Values estimated by a neural network:

[ML-HSE06] C18H20Cl4O6 (P-1): predicted band gap = 4.4 eV
[ML-HSE06] La16GaAgSe14 (P3): predicted band gap = 0.0 eV
[ML-HSE06] Zr6Zn6N (Fd-3m): predicted band gap = 0.0 eV
[ML-HSE06+D3] Sn3Ru8Se2S20 (Amm2): predicted band gap = 1.3 eV